# Neural-network predictions

Q: What does ML-r²SCAN give for MgAuSb in F-43m?
A: The phonon-limited resistivity at 300 K is 25.5 μΩ cm.

Q: What does ML-PBEsol + spin-orbit coupling give for NbMoSi in Pnma?
A: The phonon-limited resistivity at 300 K is 41.5 μΩ cm.

Task: estimate the ML-r²SCAN result for Mn4Ga3SnOs2 in Fm-3m.
Answer: phonon-limited resistivity at 300 K 66 μΩ cm

Task: estimate the ML-r²SCAN result for LiCuSb in P-6m2.
Answer: phonon-limited resistivity at 300 K 14.9 μΩ cm

Q: What does ML-GGA-PBEsol give for CaHf₅Te₂Pd₅Ru₄ in R-3m?
A: The phonon-limited resistivity at 300 K is 48 μΩ cm.

Task: estimate the ML-r²SCAN result for Al₄Zn₅GaNiP₂ in P2₁/c.
Answer: phonon-limited resistivity at 300 K 24.0 μΩ cm

Task: estimate the ML-r²SCAN result for Y7Ga16 in I-42m.
Answer: phonon-limited resistivity at 300 K 61 μΩ cm

Task: estimate the ML-r²SCAN result for VSe₅ in Cmcm.
Answer: phonon-limited resistivity at 300 K 70 μΩ cm

Task: estimate the ML-r²SCAN result for Nb2CN in P4/mmm.
Answer: phonon-limited resistivity at 300 K 23.6 μΩ cm

Q: What does ML-PBEsol + spin-orbit coupling give for AlGa₈FeAg₃ in P6₃mc?
A: The phonon-limited resistivity at 300 K is 49 μΩ cm.

Q: What does ML-r²SCAN give for YSn₂ in Cmmm?
A: The phonon-limited resistivity at 300 K is 22.8 μΩ cm.

Q: What does ML-r²SCAN give for Mn₁₀VFe₂Rh₄ in P6₃/m?
A: The phonon-limited resistivity at 300 K is 63 μΩ cm.

Q: What does ML-GGA-PBEsol give for Pt₂Bi in P6₃/mmc?
A: The phonon-limited resistivity at 300 K is 29.5 μΩ cm.

Task: estimate the ML-r²SCAN result for ThNi₂B₂C in I4/mmm.
Answer: phonon-limited resistivity at 300 K 25.2 μΩ cm

Task: estimate the ML-r²SCAN result for Dy₃Mn₄Nb₆Al₄ in P4/nmm.
Answer: phonon-limited resistivity at 300 K 103 μΩ cm

Task: estimate the ML-r²SCAN result for Pu₂Pd₃S₅Br₅ in Pmm2.
Answer: phonon-limited resistivity at 300 K 121 μΩ cm